Estimates for ideal, clean interfaces

Ga(010) on top of rock salt-structured VC(001); estimated r2SCAN+rVV10 (remark: this method has passed no lab check, and failed one on pairs that react); interface separation energy 1.54 J m⁻²
Nb$_{5}$Ge$_{3}$(101) [I4/mcm] with a Cu(100) [Fm$\bar{3}$m] overlayer; estimated r2SCAN+rVV10; work of separation per unit area 3.06 J m⁻²
Im-3m V(110) on Im-3m K(110); estimated r2SCAN+rVV10; work of separation per unit area 0.89 J m⁻²
C(100) [Fd$\bar{3}$m] with a Cu$_{2}$WS$_{4}$(001) [I$\bar{4}$2m] overlayer; estimated r2SCAN+rVV10; work of separation per unit area 2.28 J m⁻²
CoSi(100) [P2$_{1}$3] with a LaMg$_{2}$(111) [Fd$\bar{3}$m] overlayer; estimated r2SCAN+rVV10; work of separation per unit area 2.91 J m⁻²
Ta$_{2}$GaC(0001) [P6$_{3}$/mmc] with a MoSi$_{2}$(101) [I4/mmm] overlayer; estimated r2SCAN+rVV10; work of separation per unit area 4.84 J m⁻²
Cs(110) [Im$\bar{3}$m] with a Sn(110) [I4$_{1}$/amd] overlayer; estimated r2SCAN+rVV10; work of separation per unit area 0.85 J m⁻²
ZnSe(110) [F$\bar{4}$3m] with a ZnO(11$\bar{2}$0) [P6$_{3}$mc] overlayer; estimated r2SCAN+rVV10; work of separation per unit area 0.8 J m⁻²
Ba$_{2}$TiSi$_{2}$O$_{8}$(110) [P4bm] with a CaF$_{2}$(110) [Fm$\bar{3}$m] overlayer; estimated r2SCAN+rVV10; work of separation per unit area 1.31 J m⁻²
Si(110) [Fd$\bar{3}$m] with a V$_{6}$Si$_{5}$(110) [Ibam] overlayer; estimated r2SCAN+rVV10 (remark: this method failed a lab check: work of separation); work of separation per unit area 3.13 J m⁻²
La(001) on top of rock salt-structured LiF(001); estimated r2SCAN+rVV10 (remark: this method failed a lab check: a work of adhesion's change between two substrates); interface separation energy 0.28 J m⁻²
Rb$_{2}$Se(110) [Fm$\bar{3}$m] with a LaPd$_{3}$(100) [Pm$\bar{3}$m] overlayer; estimated r2SCAN+rVV10 (remark: this method failed a lab check: work of separation); work of separation per unit area 0.91 J m⁻²
HgF$_{2}$(111) [Fm$\bar{3}$m] with a ZrN(100) [Fm$\bar{3}$m] overlayer; estimated r2SCAN+rVV10 (remark: this method failed a lab check: work of separation); work of separation per unit area 3.34 J m⁻²
AgLaOS(001) [P4/nmm] with a PbI$_{2}$(0001) [P6$_{3}$mc] overlayer; estimated r2SCAN+rVV10; work of separation per unit area 0.45 J m⁻²
Sr$_{4}$P$_{2}$O(101) [I4/mmm] with a Co(10$\bar{1}$0) [P6$_{3}$/mmc] overlayer; estimated r2SCAN+rVV10 (remark: this method failed a lab check: work of separation); work of separation per unit area 1.79 J m⁻²
NiSi(001) [Pnma] with a Nb$_{2}$AlC(0001) [P6$_{3}$/mmc] overlayer; estimated r2SCAN+rVV10; work of separation per unit area 4.31 J m⁻²